Within ML-r2SCAN with hybrid band edges, gallium nitride covered by amorphous Ca2Ce2O5 (remark: a learned potential made the glass; this method failed a lab check) is found to have a conduction band discontinuity ΔEc (positive if higher in Ca2Ce2O5) of 1.01 eV.
Within ML-r2SCAN with hybrid band edges, gallium nitride covered by amorphous Ca0.6Hf0.4O1.4 (remark: a learned potential made the glass; this method failed a lab check) is found to have a conduction band discontinuity ΔEc (positive if higher in Ca0.6Hf0.4O1.4) of 1.63 eV.
amorphous Ti0.9Si0.1O2 on InAlAs2 was studied in ML-r2SCAN with hybrid band edges (remark: a learned potential made the glass; this method failed a lab check), where its conduction band discontinuity ΔEc (positive if higher in Ti0.9Si0.1O2) equals 0.50 eV.
4H-SiC covered by amorphous Ta0.7Al0.3O1.34N0.57 was studied in ML-r2SCAN with hybrid band edges (remark: a learned potential made the glass; this method failed a lab check), where its conduction band discontinuity ΔEc (positive if higher in Ta0.7Al0.3O1.34N0.57) equals -0.20 eV.
Within ML-r2SCAN with hybrid band edges, gallium nitride covered by amorphous Dy0.9Y0.1O1.5 (remark: a learned potential made the glass; this method failed a lab check; 4f levels left out) is found to have a conduction band discontinuity ΔEc (positive if higher in Dy0.9Y0.1O1.5) of 1.24 eV.
gallium nitride covered by amorphous HfMgO3 was studied in ML-r2SCAN with hybrid band edges (remark: a learned potential made the glass; this method failed a lab check), where its conduction band discontinuity ΔEc (positive if higher in HfMgO3) equals 1.75 eV.
Within ML-r2SCAN with hybrid band edges, silicon covered by amorphous Ta0.9Ge0.1O2.45 (remark: a learned potential made the glass; this method failed a lab check) is found to have a conduction band discontinuity ΔEc (positive if higher in Ta0.9Ge0.1O2.45) of 0.68 eV.
silicon covered by amorphous Hf0.8Pr0.2O1.9 was studied in ML-r2SCAN with hybrid band edges (remark: a learned potential made the glass; this method failed a lab check; 4f levels left out), where its conduction band discontinuity ΔEc (positive if higher in Hf0.8Pr0.2O1.9) equals 1.62 eV.
Within ML-r2SCAN with hybrid band edges, amorphous Nd0.6Sc0.4O1.5 on InAlAs2 (remark: a learned potential made the glass; this method failed a lab check; 4f levels left out) is found to have a conduction band discontinuity ΔEc (positive if higher in Nd0.6Sc0.4O1.5) of 1.77 eV.
Within ML-r2SCAN with hybrid band edges, 3C-SiC covered by amorphous Ti0.9Y0.1O1.95 (remark: a learned potential made the glass; this method failed a lab check) is found to have a conduction band discontinuity ΔEc (positive if higher in Ti0.9Y0.1O1.95) of 0.85 eV.
4H-SiC covered by amorphous La0.9Ca0.1O1.24P0.14 was studied in ML-r2SCAN with hybrid band edges (remark: a learned potential made the glass; this method failed a lab check), where its conduction band discontinuity ΔEc (positive if higher in La0.9Ca0.1O1.24P0.14) equals 0.05 eV.
1L molybdenum ditelluride covered by amorphous La0.7Al0.3O1.5 was studied in ML-r2SCAN with hybrid band edges (remark: a learned potential made the glass; this method failed a lab check), where its conduction band discontinuity ΔEc (positive if higher in La0.7Al0.3O1.5) equals 3.02 eV.
Within ML-r2SCAN with hybrid band edges, 1L molybdenum ditelluride covered by amorphous Mg0.8Ta0.2O1.11N0.12 (remark: a learned potential made the glass; this method failed a lab check) is found to have a conduction band discontinuity ΔEc (positive if higher in Mg0.8Ta0.2O1.11N0.12) of 2.39 eV.
Within ML-r2SCAN with hybrid band edges, gallium arsenide covered by amorphous La0.7Nd0.3O1.5 (remark: a learned potential made the glass; this method failed a lab check; 4f levels left out) is found to have a conduction band discontinuity ΔEc (positive if higher in La0.7Nd0.3O1.5) of 1.87 eV.
Within ML-r2SCAN with hybrid band edges, amorphous Ta0.5Er0.5O1.64N0.41 on GaN (remark: a learned potential made the glass; this method failed a lab check; 4f levels left out) is found to have a conduction band discontinuity ΔEc (positive if higher in Ta0.5Er0.5O1.64N0.41) of 1.15 eV.
1L tungsten diselenide covered by amorphous Hf0.6Pr0.4O1.31N0.33 was studied in ML-r2SCAN with hybrid band edges (remark: a learned potential made the glass; this method failed a lab check; 4f levels left out), where its conduction band discontinuity ΔEc (positive if higher in Hf0.6Pr0.4O1.31N0.33) equals 2.33 eV.
Within ML-r2SCAN with hybrid band edges, 4H-SiC covered by amorphous Ga0.5Hf0.5O1.5N0.17 (remark: a learned potential made the glass; this method failed a lab check) is found to have a conduction band discontinuity ΔEc (positive if higher in Ga0.5Hf0.5O1.5N0.17) of 0.15 eV.
Within ML-r2SCAN with hybrid band edges, InGaP2 covered by amorphous Si0.7Hf0.3O1.71N0.19 (remark: a learned potential made the glass; this method failed a lab check) is found to have a conduction band discontinuity ΔEc (positive if higher in Si0.7Hf0.3O1.71N0.19) of 3.13 eV.
1L tungsten diselenide covered by amorphous Si0.8Sm0.2O1.9 was studied in ML-r2SCAN with hybrid band edges (remark: a learned potential made the glass; this method failed a lab check; 4f levels left out), where its conduction band discontinuity ΔEc (positive if higher in Si0.8Sm0.2O1.9) equals 1.99 eV.
4H-SiC covered by amorphous Dy0.6In0.4O1.5 was studied in ML-r2SCAN with hybrid band edges (remark: a learned potential made the glass; this method failed a lab check; 4f levels left out), where its conduction band discontinuity ΔEc (positive if higher in Dy0.6In0.4O1.5) equals -1.22 eV.
1L tungsten diselenide covered by amorphous SiCaO3 was studied in ML-r2SCAN with hybrid band edges (remark: a learned potential made the glass; this method failed a lab check), where its conduction band discontinuity ΔEc (positive if higher in SiCaO3) equals 2.55 eV.
Within ML-r2SCAN with hybrid band edges, amorphous Sc0.8B0.2O1.5 on InGaAs2 (remark: a learned potential made the glass; this method failed a lab check) is found to have a conduction band discontinuity ΔEc (positive if higher in Sc0.8B0.2O1.5) of 3.09 eV.
4H-SiC covered by amorphous Si0.7Er0.3O1.13N0.48 was studied in ML-r2SCAN with hybrid band edges (remark: a learned potential made the glass; this method failed a lab check; 4f levels left out), where its conduction band discontinuity ΔEc (positive if higher in Si0.7Er0.3O1.13N0.48) equals 1.75 eV.
Within ML-r2SCAN with hybrid band edges, amorphous Sn0.9Dy0.1O1.95 on 4H-SiC (remark: a learned potential made the glass; this method failed a lab check; 4f levels left out) is found to have a conduction band discontinuity ΔEc (positive if higher in Sn0.9Dy0.1O1.95) of -1.85 eV.
1L molybdenum disulfide covered by amorphous strontium oxide was studied in ML-r2SCAN with hybrid band edges (remark: a learned potential made the glass; this method failed a lab check), where its conduction band discontinuity ΔEc (positive if higher in SrO) equals 2.73 eV.
amorphous Mg2P2N7 on monolayer WSe2 was studied in ML-r2SCAN with hybrid band edges (remark: a learned potential made the glass; this method failed a lab check), where its conduction band discontinuity ΔEc (positive if higher in Mg2P2N7) equals 1.62 eV.
Within ML-r2SCAN with hybrid band edges, InGaSb2 covered by amorphous Hf0.8Mg0.2O1.8 (remark: a learned potential made the glass; this method failed a lab check) is found to have a conduction band discontinuity ΔEc (positive if higher in Hf0.8Mg0.2O1.8) of 3.05 eV.
4H-SiC covered by amorphous Hf0.9Ta0.1O1.76N0.2 was studied in ML-r2SCAN with hybrid band edges (remark: a learned potential made the glass; this method failed a lab check), where its conduction band discontinuity ΔEc (positive if higher in Hf0.9Ta0.1O1.76N0.2) equals 0.54 eV.
amorphous Lu0.7Ge0.3O1.65 on GaN was studied in ML-r2SCAN with hybrid band edges (remark: a learned potential made the glass; this method failed a lab check), where its conduction band discontinuity ΔEc (positive if higher in Lu0.7Ge0.3O1.65) equals 1.38 eV.
Within ML-r2SCAN with hybrid band edges, amorphous Al2Ba2O5 on monolayer WSe2 (remark: a learned potential made the glass; this method failed a lab check) is found to have a conduction band discontinuity ΔEc (positive if higher in Al2Ba2O5) of 2.77 eV.
Within ML-r2SCAN with hybrid band edges, In2AsP covered by amorphous Ti0.8Y0.2O1.9 (remark: a learned potential made the glass; this method failed a lab check) is found to have a conduction band discontinuity ΔEc (positive if higher in Ti0.8Y0.2O1.9) of 1.76 eV.
4H-SiC covered by amorphous LaO0.91N0.39 was studied in ML-r2SCAN with hybrid band edges (remark: a learned potential made the glass; this method failed a lab check), where its conduction band discontinuity ΔEc (positive if higher in La1O0.91N0.39) equals -0.50 eV.